# ML estimates

ML-r2SCAN gives a (21-31)-oriented surface of rhombohedral P<sub>2</sub>Se<sub>6</sub>Ti (#146) a surface energy of 0.21 J/m2.